Task: estimate the ML-r²SCAN result for Fe9Ni4Ge2As2 (#12).
Answer: modulus of rigidity 56 GPa